Surrogate-model predictions

With ML-predicted HSE06, we obtain for Ga on Te's site next to interstitial Ni in ZnTe [F-43m] a binding energy of the complex formed via Ga_Te(0) + Ni_i(+1) → Ga_Te–Ni_i(+1) of 0.97 eV.
With ML-estimated HSE06, we obtain for As on Si's site next to interstitial vanadium (V, which isn't a vacancy) in diamond cubic Si [Fd-3m] a binding energy (positive if they attract) (As_Si(+1) + vanadium_i(0) + e⁻ → As_Si–vanadium_i(0)) of 0.49 eV.
With ML-HSE06, we obtain for an extra, interstitial K atom beside a F_i interstitial in 3C-SiC a binding energy for E_F pinned at the conduction band's bottom of 0.89 eV.
Calculations on a H interstitial paired with interstitial K in α-Al2O3 with surrogate HSE06 yield a neutral-state association energy of 4.12 eV.
With estimated HSE06, we obtain for C(i), q = 0 in polar orthorhombic HfO2 a migration barrier of 1.48 eV.
Calculations on a nearest-neighbor pair of an oxygen atom occupying a nitrogen site and substitutional arsenic on the silicon sublattice in β-Si3N4 with ML-HSE06 (remark: shallow levels aren't counted) yield a thermodynamic charge transition level (-2/-4) from the valence band of 5.56 eV.
With ML-estimated HSE06, we obtain for the Re_W-Zr_W pair in bulk 2H-WS2 a neutral complex dissociation energy of 1.51 eV.
With ML-predicted r2SCAN, we obtain for Sn migration by the interstitial mechanism in GaAs [F-43m] (zinc-blende, charge +1) a migration energy of 1.09 eV.
With estimated HSE06, we obtain for Sr on the Ga sublattice and a single As atom replacing Ga side by side in wurtzite GaN a binding energy (positive if they attract) (As_Ga(+2) + Sr_Ga(-1) → As_Ga–Sr_Ga(+1)) of 1.23 eV.
Calculations on a complex of Si at a site normally held by B and Ta substituting for B at nearest-neighbour separation in cubic BAs [F-43m] with ML-estimated HSE06 yield an energy released by the reaction Si_B(+1) + Ta_B(+2) → Si_B–Ta_B(+3) of -0.78 eV.
Calculations on the P_Ge-Te_Ge complex in diamond-cubic Ge [Fd-3m] with estimated HSE06 yield a binding energy (positive if they attract) (P_Ge(+1) + Te_Ge(+2) + 2 e⁻ → P_Ge–Te_Ge(+1)) of 0.33 eV.
Calculations on the nearest-neighbour pair of one Co atom in place of a host C atom and Se at a site normally held by C in diamond with ML-HSE06 (remark: shallow levels aren't counted) yield a 0/-1 level relative to the VBM of 4.61 eV.
With ML-predicted HSE06, we obtain for As interstitial carrying total charge -1 in Cu2O (cuprite) an activation energy for migration of 0.76 eV.
Calculations on the -2 state of Mo on Zn moving with a neighbouring V_Zn in ZnO (wurtzite) with ML-estimated r2SCAN yield a hopping barrier for long-range diffusion of 1.44 eV.
Calculations on substitutional Ga on the Ti site directly beside Re on the Ti sublattice in anatase TiO2 with ML-HSE06 (remark: shallow levels aren't counted) yield a E(+1/0) − E_VBM of 3.19 eV.
Calculations on interstitial P atoms in charge state +1 in Y2O3 (bixbyite) with estimated r2SCAN yield a migration enthalpy of 1.53 eV.
Calculations on B on the Ga site paired with Se replacing an O atom in β-Ga2O3 [C2/m] with ML-estimated HSE06 yield a defect-pair binding energy for B_Ga(0) + Se_O(+4) → B_Ga–Se_O(+4) of 1.66 eV.
Calculations on Br atom at an interstitial site in charge state +3 in GeO2 [P3121] (α-quartz) with ML-predicted r2SCAN yield a rate-limiting migration barrier of 1.18 eV.
Calculations on Mg on B's site next to interstitial F in h-BN [P63/mmc] with estimated HSE06 (remark: shallow levels aren't counted) yield a transition level above valence band (-1/-2) of 3.6 eV.
Calculations on a single Cr interstitial and the O vacancy side by side in alpha-quartz SiO2 [P3221] with ML-predicted HSE06 yield a binding energy (positive if they attract) (v_O(0) + Cr_i(+2) → v_O–Cr_i(+2)) of 1.22 eV.
Calculations on the Cu-on-Zr substitution with an interstitial H atom as its nearest neighbour in monoclinic ZrO2 with estimated HSE06 (remark: shallow levels aren't counted) yield a ε(0/-1) referenced to the valence band edge of 1.73 eV.
Calculations on substitutional Re on the Zn sublattice paired with a V_S vacancy in zinc-blende ZnS [F-43m] with ML-estimated HSE06 (remark: shallow levels aren't counted) yield a thermodynamic charge transition level (0/-1) from the valence band of 2.49 eV.
With ML-HSE06, we obtain for a K_i interstitial beside substitutional B on the Al sublattice in wurtzite AlN [P63mc] a binding energy of the complex formed via B_Al(0) + K_i(+1) → B_Al–K_i(+1) of 0.49 eV.
Calculations on the 1NN complex of Al at a site normally held by Hf with a vacancy on the Hf sublattice in HfZrO4 [Pc] (an ordered alloy) with ML-estimated HSE06 yield an energy gain upon Al_Hf(0) + v_Hf(0) → Al_Hf–v_Hf(0) of 1.15 eV.
With ML-predicted HSE06, we obtain for C substituting for Si paired with an O_Ge substitution in zinc-blende SiGe (an ordered alloy) a pair binding energy (C_Si(0) + O_Ge(+2) → C_Si–O_Ge(+2)) of 0.58 eV.
Calculations on the Y_Mo substitutional defect adjacent to a single Ag atom replacing Mo in bulk 2H-MoS2 with ML-predicted HSE06 (remark: shallow levels aren't counted) yield a position of the 0/-1 level above the VBM of 0.15 eV.
Calculations on migration of interstitial Co in La2O3 [P-3m1] (hexagonal, charge +3) with ML-r2SCAN yield a migration barrier of 1.44 eV.
With surrogate HSE06, we obtain for Sr on Sn's site next to interstitial K in alpha-SnO a complex binding energy with E_F at the conduction band's bottom of 0.07 eV.
With ML-HSE06, we obtain for the nearest-neighbour pair of one Mg atom in place of a host Ga atom and a single Be atom replacing Ga in In0.5Ga0.5As, with In and Ga in alternate (001) planes (the real alloy is mostly random) (remark: shallow levels aren't counted) a ε(0/-2) referenced to the valence band edge of 0.13 eV.
Calculations on an extra, interstitial K atom beside a vacant Be site in wurtzite BeO with ML-HSE06 yield a pair binding energy (v_Be(+1) + K_i(+1) → v_Be–K_i(+2)) of 0.61 eV.
With surrogate r2SCAN, we obtain for Mg on Zr moving with a neighbouring V_Zr in rock-salt ZrN a long-range migration barrier of 3.94 eV.
Calculations on an extra, interstitial Co atom next to interstitial H in CaF2 [Fm-3m] with estimated HSE06 (remark: shallow levels aren't counted) yield a ε(-1/-2) measured down from the conduction band edge of 0.54 eV.